These calculated values have been blurred a little, so none is exact

When a phosphorus-on-carbon substitution neighboring a carbon self-interstitial in 4H-SiC is calculated with approximate HSE06 (remark: P_C–C_i(0) is lower with its parts further apart), the trap level E_t − E_v (0/-) is 1.41 eV.

We ran approximate HSE06 on a germanium-on-gallium substitution neighboring a nitrogen-on-oxygen substitution in monoclinic Ga2O3 and found that its E_b (energy released on pairing) for (Ge_Ga-N_O)^{+} formed from Ge_Ga^{+} + N_O^{0} is -0.28 eV.

When Ga on Si's site next to interstitial Fe in diamond cubic Si in Fd-3m is calculated with approximate HSE06 (remark: at or just beyond a band edge in HSE06), the trap level E_t − E_v (0/-) is 0.97 eV.

When C on O's site next to a vacancy of O in monoclinic ZrO2 in P21/c is calculated with approximate HSE06 (remark: C_O–v_O(+6) may not be converged; the host may rearrange around C_O(+4)), the E_b (energy released on pairing) for (C_O-V_O)^{6+} formed from C_O^{4+} + V_O^{2+} is -0.03 eV.

When Al on Zr's site next to interstitial H in HfZrO4 in Pc (an ordered alloy) is calculated with approximate HSE06, the trap level E_t − E_v (0/2-) is 4.09 eV.

When a lutetium-on-hafnium substitution neighboring a nitrogen-on-oxygen substitution in monoclinic HfO2 is calculated with approximate HSE06 (remark: the host may rearrange around Lu_Hf–N_O(+2); the host may rearrange around Lu_Hf–N_O(+1)), the trap level E_t − E_v (2+/+) is 2.09 eV.

We ran approximate HSE06 on a nitrogen-on-oxygen substitution neighboring a hydrogen interstitial in HfSiO4 in I41/amd and found that its E_b (energy released on pairing) for (N_O-H_i)^{2+} formed from N_O^{+} + H_i^{+} is 0.39 eV.

When a calcium-on-aluminum substitution neighboring a hafnium-on-aluminum substitution in corundum (Al2O3) is calculated with approximate HSE06, the E_b (energy released on pairing) for (Ca_Al-Hf_Al)^{+} formed from Ca_Al^{0} + Hf_Al^{+} is 0.06 eV.

We ran approximate HSE06 on an iron-on-gallium substitution neighboring a lithium-on-gallium substitution in wurtzite GaN in P63mc and found that its E_b (energy released on pairing) for (Fe_Ga-Li_Ga)^{-} formed from Fe_Ga^{0} + Li_Ga^{-} is 0.37 eV.

When Li_i diffusion in rhombohedral AlLaO3 (+1 charge state) is calculated with approximate HSE06, the migration barrier for 3D diffusion is 0.35 eV.

We ran approximate r2SCAN on Fe_i diffusion in α-quartz GeO2 (+3 charge state, unpaired electrons: 5) and found that its [0 0 1] migration barrier is 0.22 eV.

When As migration by the interstitial mechanism in SnO in P4/nmm (tetragonal, charge -1) is calculated with approximate r2SCAN, the migration energy in the (0 0 1) plane is 1.38 eV.

We ran approximate HSE06 on substitutional arsenic neighboring substitutional boron in cubic diamond (C) and found that its E_b (energy released on pairing) for (As_C-B_C)^{0} formed from As_C^{+} + B_C^{-} is 0.93 eV.

When P on In's site next to Se on P's site in zinc-blende InP in F-43m is calculated with approximate HSE06, the trap depth E_c − E_t (2+/+) is 0.79 eV.

We ran approximate HSE06 on a phosphorus-on-sulfur substitution neighboring a molybdenum vacancy in 2H-MoS2 in P63/mmc (remark: P_S–v_Mo(-3) may not be converged; P_S–v_Mo can rearrange into a lower defect) and found that its trap level E_t − E_v (2-/3-) is 0.98 eV.

We ran approximate HSE06 on an aluminum-on-zinc substitution neighboring an aluminum-on-zinc substitution in wurtzite ZnO and found that its E_b (energy released on pairing) for (Al_Zn-Al_Zn)^{2+} formed from Al_Zn^{+} + Al_Zn^{+} is -0.52 eV.